Machine-learning estimates, not calculations

formula; space group; system; functional; remark; result
YOF; R-3m; Zr_int^+4, rhombohedral; estimated r2SCAN; -; kinetic barrier to long-range diffusion 2.14 eV
HfSiO4; I41/amd; P_Si-Zr_Si complex; ML-predicted HSE06; -; binding energy (positive if they attract) (P_Si(-3) + Zr_Si(0) → P_Si–Zr_Si(-3)) 0.68 eV
zinc-blende ZnS; -; interstitial K adjacent to the Si-on-Zn substitution; ML-estimated HSE06; -; binding energy (positive if they attract) (between neutral defects) 0.64 eV
rock-salt MgO; -; first-neighbour pair formed by Cl at an interstitial site and an extra K atom between lattice sites; estimated HSE06; -; fixed-charge binding energy for Cl_i(0) + K_i(+1) → Cl_i–K_i(+1) 0.22 eV
monoclinic HfO2; P21/c; single Ti atom replacing Hf directly beside Ni at an interstitial site; ML-HSE06; -; binding energy for all-neutral constituents 0.58 eV
InGaZnO4; P2/m; silicon in place of one gallium atom paired with a nitrogen atom at an interstitial site, an ordered alloy; surrogate HSE06; shallow levels aren't counted; +1/0 level, VBM-referenced 1.74 eV
rhombohedral LiTaO3; -; As on interstitial sites in the +1 charge state; ML-HSE06; -; long-range migration barrier 0.99 eV
C-type Sc2O3; -; Cl substituting for O paired with a vacant Sc site; surrogate HSE06; -; binding energy when E_F lies at the conduction band's bottom 1.7 eV
TiC; Fm-3m; F interstitial, rock-salt; ML-r2SCAN; -; migration energy 1.77 eV
Cu2O; Pn-3m; first-neighbour pair formed by the O monovacancy and one Si atom in place of a host Cu atom; ML-predicted HSE06; -; complex binding energy, Si_Cu(0) + v_O(0) → Si_Cu–v_O(0) 0.12 eV
InP; -; interstitial Ni atom, q = 0, zinc-blende; ML-predicted r2SCAN; -; kinetic barrier to long-range diffusion 0.74 eV
wurtzite ZnO; -; diffusing B interstitials in the +1 charge state; ML-r2SCAN; -; migration barrier 1.07 eV
3C-SiC; -; Cl on C's site next to Te on Si's site; ML-estimated HSE06; -; binding energy (positive if they attract) (Cl_C(+1) + Te_Si(+2) → Cl_C–Te_Si(+3)) -0.19 eV
rhombohedral LaAlO3; -; first-neighbour pair formed by the Y_Al substitutional defect and a single N atom replacing O; estimated HSE06; shallow levels aren't counted; transition level above valence band (+5/+4) 0.26 eV
2H-MoS2; P63/mmc; O-on-S substitution paired with the N interstitial at nearest-neighbour distance; estimated HSE06; shallow levels aren't counted; ε(+1/0) referenced to the valence band edge 0.68 eV
diamond cubic Si; Fd-3m; substitutional La on the Si sublattice beside Al in place of one Si atom; ML-HSE06; shallow levels aren't counted; E(+2/+1) − E_VBM 0.07 eV
bixbyite In2O3; -; substitutional Ge on the In site paired with one C atom in an interstitial position at nearest-neighbour distance; ML-predicted HSE06; -; binding energy (positive if they attract) (Ge_In(+1) + C_i(+4) → Ge_In–C_i(+5)) -0.83 eV
rutile SnO2; P42/mnm; complex of substitutional Fe on the Sn sublattice and Si at a Sn site; ML-estimated HSE06; shallow levels aren't counted; ε(+1/0) above the valence band maximum 1.1 eV
bulk 2H-WS2; -; substitutional La on the W sublattice next to Nb replacing a W atom; ML-HSE06; -; binding energy (positive if they attract) (Fermi level at the valence band's top) 0.67 eV
β-Si3N4; -; nearest-neighbour pair of Y substituting for Si and the N vacancy; ML-estimated HSE06; -; equilibrium binding energy at mid-gap 2.68 eV
α-Al2O3; R-3c; extra, interstitial F atom beside an extra, interstitial Al atom; ML-estimated HSE06; -; binding energy (positive if they attract) (Al_i(+2) + F_i(-1) → Al_i–F_i(+1)) 1.48 eV
wurtzite AlN; -; nearest-neighbour configuration of substitutional Mg on the Al site and the Mn_Al substitutional defect; ML-predicted HSE06; -; binding energy of the complex formed via Mg_Al(-1) + Mn_Al(-1) → Mg_Al–Mn_Al(-2) -0.56 eV
La2O3; P-3m1; Ta_int(+2), hexagonal; ML-HSE06; -; migration enthalpy 1.72 eV
β-Ga2O3; -; Sc_Ga-V_O complex; estimated HSE06; -; binding energy of the pair in charge state 0 -0.17 eV